Surrogate-model predictions

Cu3Sn (021) deposited on niobium gallium carbide (0001) | ML-r²SCAN+rVV10 | interfacial work of separation: 3.8 J/m^2
gallium (100) deposited on LaCu2 (0001) | ML-r²SCAN+rVV10 | interfacial work of separation: 2.6 J/m^2
platinum tetrafluoride (010) deposited on SiC2N4 (111) | ML-r²SCAN+rVV10 | interfacial work of separation: 1 J/m^2
Nb3Si2 (110) deposited on CoGa (110) | ML-r²SCAN+rVV10 | interfacial work of separation: 3.8 J/m^2
hafnium dihydride (112) deposited on iridium (100) | ML-r²SCAN+rVV10 | interfacial work of separation: 4.3 J/m^2
Pm-3m HoRh(111) on Fm-3m ZrN(100) | ML-r²SCAN+rVV10 | interfacial work of separation: 2.7 J/m^2
Fm-3m Co2MnGa(110) on I4/mmm In(101) | ML-r²SCAN+rVV10 | interfacial work of separation: 2.2 J/m^2
TmIn3 (100) deposited on aluminum antimonide (110) | ML-r²SCAN+rVV10 (remark: this method failed a lab check: work of separation) | interfacial work of separation: 1.3 J/m^2
strontium oxide (100) deposited on palladium diselenide (001) | ML-r²SCAN+rVV10 | interfacial work of separation: 0.5 J/m^2
tin disulfide (0001) deposited on PrCuS2 (001) | ML-r²SCAN+rVV10 | interfacial work of separation: 0.3 J/m^2
zinc aluminum selenide (100) deposited on zinc gallium selenide (001) | ML-r²SCAN+rVV10 | interfacial work of separation: 0.7 J/m^2
Pm-3m BaSnO3(110) on Fd-3m Lu2Ti2O7(110) | ML-r²SCAN+rVV10 | interfacial work of separation: 1.5 J/m^2
C2/m Pt3Si(10-1) on F-43m ScAuSn(110) | ML-r²SCAN+rVV10 (remark: this method failed a lab check: work of separation) | interfacial work of separation: 3 J/m^2
TmTl (100) deposited on potassium sulfate (001) | ML-r²SCAN+rVV10 (remark: this method failed a lab check: work of separation) | interfacial work of separation: 0.7 J/m^2
P4/nmm ZrSiS(001) on P6/mmm YCu5(0001) | ML-r²SCAN+rVV10 | interfacial work of separation: 1.8 J/m^2
LaCu2 (10-10) deposited on Cu2HgSiS4 (010) | ML-r²SCAN+rVV10 (remark: this method failed a lab check: work of separation) | interfacial work of separation: 2 J/m^2
NbPd3 (101) deposited on Ti5Al2C3 (0001) | ML-r²SCAN+rVV10 | interfacial work of separation: 4.3 J/m^2
LaCd (100) deposited on indium borate (10-14) | ML-r²SCAN+rVV10 (remark: this method failed a lab check: work of separation) | interfacial work of separation: 2.7 J/m^2
Ta2Te3 (20-1) deposited on tantalum tetratelluride (100) | ML-r²SCAN+rVV10 | interfacial work of separation: 0.3 J/m^2
silver copper sulfide (010) deposited on sodium selenide (110) | ML-r²SCAN+rVV10 | interfacial work of separation: 0.7 J/m^2
dirhodium phosphide (110) deposited on YIr2 (110) | ML-r²SCAN+rVV10 | interfacial work of separation: 3.8 J/m^2
tungsten mononitride (10-10) deposited on IrGe (001) | ML-r²SCAN+rVV10 | interfacial work of separation: 1.5 J/m^2
palladium ditelluride (0001) deposited on bismuth oxysulfide (021) | ML-r²SCAN+rVV10 (remark: this method failed a lab check: work of separation) | interfacial work of separation: 0.4 J/m^2
platinum diselenide (0001) deposited on zirconium monogermanide (110) | ML-r²SCAN+rVV10 | interfacial work of separation: 0.9 J/m^2
pentatantalum trisilicide (101) deposited on thulium (10-10) | ML-r²SCAN+rVV10 | interfacial work of separation: 3.5 J/m^2
iron platinum (001) deposited on iron diarsenide (101) | ML-r²SCAN+rVV10 (remark: this method failed a lab check: work of separation) | interfacial work of separation: 3.3 J/m^2
I4/mcm Ta2B(001) on Aem2 Bi2TeO5(100) | ML-r²SCAN+rVV10 (remark: this method failed a lab check: work of separation) | interfacial work of separation: 2.7 J/m^2
Fd-3m YNi2(111) on Pm-3m LaB6(111) | ML-r²SCAN+rVV10 | interfacial work of separation: 2.5 J/m^2
strontium titanate (100) deposited on neodymium oxyselenide (01-11) | ML-r²SCAN+rVV10 | interfacial work of separation: 1.5 J/m^2
iron(II,III) oxide (100) deposited on magnesium germanium phosphide (001) | ML-r²SCAN+rVV10 (remark: this method failed a lab check: work of separation) | interfacial work of separation: 1.3 J/m^2
tantalum nitride (10-10) [P-6m2] deposited on nickel ferrite (100) [spinel (110)] | ML-r²SCAN+rVV10 (remark: this method failed a lab check: work of separation) | interfacial work of separation: 1.4 J/m^2
P63/mmc NbSe2(0001) on P-3c1 Mg4Nb2O9(0001) | ML-r²SCAN+rVV10 (remark: this method failed a lab check: work of separation) | interfacial work of separation: 0.6 J/m^2